Machine-learning estimates, not calculations

[ML-predicted r2SCAN+rVV10] Ti5Si4(001) [P4_12_12]/Cu15Si4(100) [I-43d] junction: separation work = 3.7 J/m^2
[ML-predicted r2SCAN+rVV10] Zr3Al3C5(0001) [P6_3/mmc]/Ti2GaN(0001) [P6_3/mmc] junction: separation work = 3.9 J/m^2
[ML-predicted r2SCAN+rVV10] P4/nmm HfSiS(001) on P21/c Ba3As14(011) (remark: this method failed a lab check: work of separation): separation work = 0.2 J/m^2
[ML-predicted r2SCAN+rVV10] scandium monosilicide (001) [Cmcm]/germanium dioxide (100) [P4_2/mnm] junction (remark: this method failed a lab check: work of separation): separation work = 1.9 J/m^2
[ML-predicted r2SCAN+rVV10] trinickel diselenide (10-11) [R32]/SrMg2As2(10-11) [P-3m1] junction (remark: this method failed a lab check: work of separation): separation work = 0.8 J/m^2
[ML-predicted r2SCAN+rVV10] bismuth dioxide (100) [C2/c]/hafnium oxide (100) [P4_2/nmc] junction: separation work = 1.2 J/m^2
[ML-predicted r2SCAN+rVV10] Pm-3n V3Si(100) on Fd-3m TiW(100) [bcc (100)]: separation work = 4.8 J/m^2
[ML-predicted r2SCAN+rVV10] hafnium(0001) [P6_3/mmc]/palladium silicide (0001) [P-62m] junction: separation work = 4.4 J/m^2
[ML-predicted r2SCAN+rVV10] boron nitride (0001) [P6_3/mmc]/SrMg2As2(0001) [P-3m1] junction: separation work = 0.4 J/m^2
[ML-predicted r2SCAN+rVV10] potassium sulfate (100) [Pnma]/gallium arsenide (110) [F-43m] junction: separation work = 0.3 J/m^2
[ML-predicted r2SCAN+rVV10] copper monotelluride (001) [Pmmn]/ceria(111) [Fm-3m] junction (remark: this method failed a lab check: work of separation): separation work = 0.3 J/m^2
[ML-predicted r2SCAN+rVV10] tungsten(110) on top of PdCoO2(01−11) (delafossite structure) (remark: this method has passed no lab check, and failed one on pairs that react): ideal work of separation (W_sep) = 3.7 J/m^2
[ML-predicted r2SCAN+rVV10] iron diarsenide (001) [Pnnm]/MgMoN2(0001) [P6_3/mmc] junction: separation work = 1.8 J/m^2
[ML-predicted r2SCAN+rVV10] FeNi3(111) [Pm-3m]/calcium selenide (100) [Fm-3m] junction (remark: this method failed a lab check: work of separation): separation work = 1.2 J/m^2
[ML-predicted r2SCAN+rVV10] silver(110) [Fm-3m]/InGaSb2(100) [P-4m2] [zincblende (110)] junction (remark: this method failed a lab check: work of separation): separation work = 1.2 J/m^2
[ML-predicted r2SCAN+rVV10] chromium dioxide (100) [P4_2/mnm]/Sr2Nb5O9(001) [P4/mmm] junction: separation work = 2.4 J/m^2